Learned estimates of DFT results for known or invented materials (not simulated directly).

We ran ML-HSE on tin substituting for gallium (SnGa) in GaPSiSr₂ (P2₁/m) (remark: further charges may be stable) and found that its (1-/0) thermodynamic transition level above the valence band edge is 0.50 eV.

We ran ML-HSE on Zn on Al's site in In3AlP4 (P-43m) (remark: further charges may be stable) and found that its (1-/0) thermodynamic transition level above the valence band edge is 0.06 eV.